AgMnO2 [Cmcm] | ML-r2SCAN+U | ΔH_f: -1.4 eV per atom